Surrogate-model predictions

| Crystal | Method | Remark | Work of separation [J/m²] |
|---|---|---|---|
| Fm-3m NdS(100) on Im-3m W(100) | surrogate r²SCAN+rVV10 | - | 2.27 |
| film of B27-TiB(101) on cubic Cs2PbCl6(100) | surrogate r²SCAN+rVV10 | this method failed a lab check: work of separation | 1.33 |
| film of orthorhombic NiSi(111) on cubic SnTe(100) | surrogate r²SCAN+rVV10 | this method failed a lab check: work of separation | 1.68 |
| film of orthorhombic Pb2OClF(010) on cubic PtP2(100) | surrogate r²SCAN+rVV10 | - | 0.73 |
| film of NaCl-type ThGe(100) on hexagonal V2AlC(10-10) | surrogate r²SCAN+rVV10 | - | 1.76 |
| film of hexagonal NbSe2(0001) on pyrite-type PdSb2(111) | surrogate r²SCAN+rVV10 | - | 1.15 |
| film of PbFCl-type LaSF(001) on tetragonal Ca4As2O(001) | surrogate r²SCAN+rVV10 | - | 0.49 |
| film of trigonal SnS2(0001) on cubic RbHgF3(110) | surrogate r²SCAN+rVV10 | - | 0.21 |
| P42/mnm ZnF2(100) on I4/mmm Ca4P2O(001) | surrogate r²SCAN+rVV10 | - | 1.56 |
| film of cubic V3Si(110) on C15 ZrW2(110) | surrogate r²SCAN+rVV10 | - | 5.77 |
| Fm-3m Ag(111) on Pmc21 AlGaN2(010) [wurtzite (10-10)] | surrogate r²SCAN+rVV10 | this method failed a lab check: work of separation | 1.45 |
| film of cubic MgAu(100) on fcc Au(110) | surrogate r²SCAN+rVV10 | - | 2.78 |
| film of cubic NaCl(100) on rhombohedral BiI3(01-12) | surrogate r²SCAN+rVV10 | - | 0.21 |
| P2/c MgWO4(010) on R-3c AlF3(01-12) | surrogate r²SCAN+rVV10 | - | 0.79 |
| film of MAX-phase Ti2GaN(0001) on cubic Nb3Sn(111) | surrogate r²SCAN+rVV10 | - | 3.85 |
| film of δ-Ni2Si(100) on monoclinic TaSe3(001) | surrogate r²SCAN+rVV10 | - | 1.65 |
| K(110) on top of Li3PO4(010) (lithiophosphate structure) | surrogate r²SCAN+rVV10 | this method failed a lab check: a work of adhesion's change between two substrates | 0.37 |
| I4/mcm Ta2Si(112) on P63/mmc Hf2S(10-12) | surrogate r²SCAN+rVV10 | - | 3.84 |
| Au(111) on top of Mo-terminated SrMoO3(001) (cubic perovskite structure) | surrogate r²SCAN+rVV10 | this method has passed no lab check, and failed one on pairs that react | 1.59 |
| film of tetragonal Nb5Si3(110) on hexagonal Pt2B(0001) | surrogate r²SCAN+rVV10 | - | 4.47 |
| film of rhombohedral CaPtF6(11-20) on SiO2(101) (I-42d) | surrogate r²SCAN+rVV10 | - | 1.29 |
| film of orthorhombic Pd2B(101) on orthorhombic FeP2(001) | surrogate r²SCAN+rVV10 | this method failed a lab check: work of separation | 3.03 |
| film of orthorhombic Cu2GeTe3(010) on cubic BaNbO3(100) | surrogate r²SCAN+rVV10 | - | 0.96 |
| film of cubic Ge(100) on orthorhombic InI(111) | surrogate r²SCAN+rVV10 | - | 0.58 |